Estimates for ideal, clean interfaces

formula & method & remark & result \\
\hline
film of Fe(110) on orthorhombic SrZrO3(001) & ML-estimated r2SCAN+rVV10 & this method failed a lab check: work of separation & work of interfacial separation 1.69 J/m² \\
film of TaSi2(10-11) on VB2(10-11) & ML-estimated r2SCAN+rVV10 & - & work of interfacial separation 3 J/m² \\
film of ZrB12(111) on YCrO3(110) & ML-estimated r2SCAN+rVV10 & this method failed a lab check: work of separation & work of interfacial separation 1.94 J/m² \\
Pm-3m TiTc(111) on Pm-3m NbIr3(110) & ML-estimated r2SCAN+rVV10 & - & work of interfacial separation 5.92 J/m² \\
film of Sb2Te(0001) on NbGa3(112) & ML-estimated r2SCAN+rVV10 & - & work of interfacial separation 1.03 J/m² \\
film of Ti2N(210) on Li3PO4(101) & ML-estimated r2SCAN+rVV10 & this method failed a lab check: work of separation & work of interfacial separation 1.25 J/m² \\
Li(110) on MgAl2O4(001) (spinel structure) & ML-estimated r2SCAN+rVV10 & this method failed a lab check: a work of adhesion's change between two substrates & work of separation (WoS) 0.93 J/m² \\
film of Co2FeAl(111) on ZrPtGe(001) & ML-estimated r2SCAN+rVV10 & - & work of interfacial separation 4.53 J/m² \\
film of Hf2Si(001) on SrTe(100) & ML-estimated r2SCAN+rVV10 & this method failed a lab check: work of separation & work of interfacial separation 1.26 J/m² \\
film of NbRu(101) on TiAl3(112) & ML-estimated r2SCAN+rVV10 & - & work of interfacial separation 4.13 J/m² \\
HfN(001) with an Au(001) overlayer & ML-estimated r2SCAN+rVV10 & this method has passed no lab check, and failed one on pairs that react & work of separation (WoS) 2.82 J/m² \\
P4/mcc TaTe4(110) on P212121 Ag2SiO3(001) & ML-estimated r2SCAN+rVV10 & this method failed a lab check: work of separation & work of interfacial separation 0.91 J/m² \\
PdCoO2(01−11) with a CuAu(101) overlayer & ML-estimated r2SCAN+rVV10 & this method has passed no lab check, and failed one on pairs that react & work of separation (WoS) 1.77 J/m² \\
film of Pd(111) on BaNbO3(110) & ML-estimated r2SCAN+rVV10 & - & work of interfacial separation 1.99 J/m² \\
P63/mmc TiSe(10-10) on Fddd RuGa2(111) & ML-estimated r2SCAN+rVV10 & this method failed a lab check: work of separation & work of interfacial separation 1.35 J/m² \\
Fm-3m ScS(100) on Fm-3m NbC(100) & ML-estimated r2SCAN+rVV10 & - & work of interfacial separation 1.27 J/m² \\
film of LaCuO2(01-12) on NiO(100) & ML-estimated r2SCAN+rVV10 & - & work of interfacial separation 1.05 J/m² \\
film of CoSn2(110) on Pd(100) & ML-estimated r2SCAN+rVV10 & - & work of interfacial separation 3.33 J/m² \\
film of KBr(100) on tetragonal GeO2(100) & ML-estimated r2SCAN+rVV10 & - & work of interfacial separation 0.31 J/m² \\
film of AuSn(0001) on RbCaF3(100) & ML-estimated r2SCAN+rVV10 & this method failed a lab check: work of separation & work of interfacial separation 0.41 J/m² \\
film of NaF(100) on ZnIn2Te4(100) & ML-estimated r2SCAN+rVV10 & - & work of interfacial separation 0.16 J/m² \\
film of RuAl(100) on WN(0001) & ML-estimated r2SCAN+rVV10 & - & work of interfacial separation 6.78 J/m² \\
Pm-3m LaZn(110) on R-3c LaAlO3(10-11) & ML-estimated r2SCAN+rVV10 & this method failed a lab check: work of separation & work of interfacial separation 1.72 J/m² \\
film of PbTe(100) on BiOF(001) & ML-estimated r2SCAN+rVV10 & - & work of interfacial separation 0.38 J/m² \\
film of cubic TaN(100) on YPtSb(100) & ML-estimated r2SCAN+rVV10 & this method failed a lab check: work of separation & work of interfacial separation 1.34 J/m² \\
film of SrCl2(111) on CuGaS2(101) & ML-estimated r2SCAN+rVV10 & - & work of interfacial separation 0.29 J/m² \\
film of Ir2P(100) on Zn2SnO4(010) [spinel (110)] & ML-estimated r2SCAN+rVV10 & this method failed a lab check: work of separation & work of interfacial separation 2.76 J/m² \\
I4/mmm TaNi2(110) on R-3m CdCl2(0001) & ML-estimated r2SCAN+rVV10 & this method failed a lab check: work of separation & work of interfacial separation 0.37 J/m² \\
P63/mmc Be(0001) on P63/mmc K3As(10-10) & ML-estimated r2SCAN+rVV10 & this method failed a lab check: work of separation & work of interfacial separation 0.71 J/m² \\
film of Ba3SiO5(001) on YN(100) & ML-estimated r2SCAN+rVV10 & - & work of interfacial separation 0.85 J/m² \\
film of CuInTe2(110) on MnF2(101) & ML-estimated r2SCAN+rVV10 & - & work of interfacial separation 0.35 J/m² \\
film of TaN(10-10) (P-6m2) on V(110) & ML-estimated r2SCAN+rVV10 & - & work of interfacial separation 4.72 J/m² \\